Machine-learning estimates, not calculations

## Fm-3m TaC(100) on F-43m Li2AgSb(110)
ML-predicted r2SCAN+rVV10 results
remark: this method failed a lab check: work of separation
work of separation W_sep: 1.16 J/m2

## YMg (100)/TlBiS2 (01-12) interface
ML-predicted r2SCAN+rVV10 results
remark: this method failed a lab check: work of separation
work of separation W_sep: 3.12 J/m2

## Co2Al9 (101)/Ta2C (01-11) interface
ML-predicted r2SCAN+rVV10 results
work of separation W_sep: 3.5 J/m2

## ScPt (111)/FeP2 (101) interface
ML-predicted r2SCAN+rVV10 results
remark: this method failed a lab check: work of separation
work of separation W_sep: 2.78 J/m2